Bi2SiO5(100)/BiGaO3(001) interface | ML-r2SCAN+rVV10 (remark: this method failed a lab check) | work of separation: 1.76 J/m²
CaCO3(10−14)/Cu3Au(111) interface | ML-r2SCAN+rVV10 with HSE06 band edges | electron barrier: 3.88 eV
(201) Ba8SrIn2 surface (space group C2/m, No. 12) | ML-r2SCAN+rVV10 | surface energy: 0.42 J/m2
Pd3In (space group I4/mmm, No. 139), neutral point defect V_{Pd}, Pd-rich | ML-r²SCAN | formation energy: 1.18 eV
Pr8CuSi15O40 (space group Cm, No. 8) | ML-r2SCANh (remark: 4f levels left out) | predicted band gap: 1.90 eV
BiBSe3 (space group Pna2_1, No. 33) | ML-HSE | electronic permittivity: 8.8
Ir(100)/1L-MoSe2 junction | ML-r2SCAN+rVV10 | unrelaxed work of separation: 1.51 J/m²
amorphous Sb oxide | ML-r²SCAN (remark: a learned potential made the glass) | formation energy: -1.75 eV/atom
brookite-structured TiO2(110)/Co(0001) interface | ML-r2SCAN+rVV10 with HSE06 band edges | electron barrier: 0.44 eV
(110) RaY2O4 surface (space group Pbcn, No. 60), from the bulk band edges | ML-HSE | ionization energy: 4.89 eV
ScPtGe (space group P-62m, No. 189) | ML-r²SCAN | bulk modulus: 151 GPa
Cs3KSc3TiF15 (space group R-3m, No. 166) | ML-r²SCAN | formation energy: -3.73 eV/atom
Mg2RuPt9 (space group P4/mmm) | ML-r²SCAN | bulk modulus: 225 GPa
LaAgTe2O8 (space group P1), at 300 K | ML-r²SCAN | isotopically pure lattice thermal conductivity: 1.66 W/(m K)
NiSi2(110)/1L-InSe junction | ML-r2SCAN+rVV10 | unrelaxed work of separation: 0.33 J/m²
Sc(10-10)/1L-MoSSe (S side down) junction | ML-r2SCAN+rVV10 with HSE06 band edges (remark: this method failed a lab check) | electron barrier: 0.90 eV